Interstitial oxygen (O(i)) in AlTaO4 in Pnna was studied in ML-r2SCAN with HSE06 band edges (remark: further charges may be stable), where its transition level above valence band (+1/0) equals 1.39 eV.
Within ML-DFT-HSE06, Sb on Sn's site in Cu2ZnSnSeS3 in P1 (remark: further charges may be stable) is found to have a transition level above valence band (+1/0) of 0.62 eV.
Within ML-DFT-HSE06, a substitutional gold impurity at the oxygen site (AuO) in anticotunnite Li2O (remark: further charges may be stable) is found to have a transition level above valence band (+1/0) of 2.83 eV.
Within ML-DFT-HSE06, Te on O's site in Sc2Ti2O7 in C2/m (remark: further charges may be stable) is found to have a transition level above valence band (+1/0) of 2.77 eV.